Source of all values: a machine-learned model estimating the named method's output, not calculations or measurements. Some random noise has been added.

Next is Co at an interstitial site at the interface that Si(111) forms with Rh (remark: an idealized interface), where ML-estimated r2SCAN puts the best-site segregation energy (interface minus semiconductor interior) at about -2.0 eV.
Next is the P-on-O substitution and a single Ti interstitial on neighbouring sites in wurtzite ZnO, where ML-estimated HSE06 puts the defect binding energy (pair and separate parts all uncharged, positive means bound) at about 2.77 eV.
Based on ML-estimated r2SCAN+rVV10, the relaxed work of adhesion for the In(101)/La-ended X1 oxyorthosilicate-type La2SiO5(010) boundary decorated with O at a coverage of 1.17 ML (remark: this method failed a lab check: a work of adhesion's change between two substrates) is estimated at 0.41 J/m².
The ML-estimated HSE06 prediction for the pair binding strength (energy by which the neutral pair lies below its separate neutral constituents) of Na at a site normally held by Zr next to As substituting for O in ZrO2 is about 4.5 eV.
ML-estimated HSE06 predicts the binding energy (neutral pair relative to its separate neutral parts, positive if bound) for ZnS (F-43m) containing substitutional B on the Zn site and the F_S substitutional defect as nearest neighbours to be 0.70 eV.
The value we adopt for the ML-estimated r2SCAN segregation energy (minimum dopant energy over interface sites minus its energy within the semiconductor) of one Zn atom in place of a host Ge atom at the plane of contact between V3Si and Ge(001) (remark: an idealized interface) is about -1.2 eV.
Result for an extra H atom between lattice sites and the H interstitial on neighbouring sites in Si2N2O, ML-estimated HSE06 level, neutral binding energy (referenced to the two isolated neutral defects, positive if pairing is favoured): 2.62 eV.
The ML-estimated HSE06 number for the pair binding energy of the nearest-neighbour pair of the Ta_i defect and an extra Al atom between lattice sites in germanium (remark: all defects neutral) is 1.2 eV.
